Estimates from a network trained on simulations for real and hypothetical materials.

1. Bi$_{2}$NiO$_{4}$ in No. 14: ML-r2SCAN+rVV10 estimated least direct gap slope with log volume 2.74 eV
2. BaLaN$_{4}$Tc in No. 11: ML-DFT-r2SCAN estimated least direct gap slope with log volume 0.25 eV
3. K$_{4}$PbSe$_{4}$ in No. 14: ML-r2SCAN+rVV10 estimated least direct gap slope with log volume -0.32 eV
4. As$_{4}$BaCa$_{6}$O$_{17}$ in No. 166: ML-DFT-r2SCAN estimated least direct gap slope with log volume -3.10 eV
5. CoIr$_{3}$Na$_{4}$S$_{8}$ in No. 166: ML-DFT-r2SCAN estimated least direct gap slope with log volume -0.72 eV
6. trigonal dilithium hexafluorozirconate: ML-DFT-r2SCAN estimated least direct gap slope with log volume -0.98 eV
7. Al$_{2}$H$_{16}$N$_{4}$O$_{21}$Se$_{20}$V$_{8}$ in No. 2: ML-r2SCAN+rVV10 estimated least direct gap slope with log volume 0.89 eV
8. Ag$_{3}$Bi$_{6}$Si$_{3}$Zn$_{2}$ in No. 217: ML-DFT-r2SCAN estimated least direct gap slope with log volume -1.37 eV
9. BiCuFO$_{2}$ in No. 99: ML-DFT-r2SCAN estimated least direct gap slope with log volume 0.21 eV
10. Ge3O2F4 in P42/mnm: ML-r2SCAN+U estimated least direct gap slope with log volume 0.42 eV
11. AuBS$_{2}$ in No. 9: ML-r2SCAN+rVV10 estimated least direct gap slope with log volume 2.90 eV
12. Ag2GaAsSe4 in I-4: ML-r2SCAN+rVV10 estimated least direct gap slope with log volume 0.30 eV